compound; symmetry; functional; result
V₅AuC₂; Immm, orthorhombic; ML-r2SCAN; rigidity modulus 110 GPa
orthorhombic LaBO₃ (101)/monoclinic Ga₂O₃ (100); -; ML-r²SCAN+rVV10 with HSE06 band edges; valence band offset of LaBO₃ with respect to Ga₂O₃ 0.30 eV
La₃Sn₇/CdSe (000-1) Schottky contact; -; ML-r2SCAN; interface energy -0.86 J/m²
Cs3RbY4Se8; Cm; ML-r2SCAN; rigidity modulus 22.0 GPa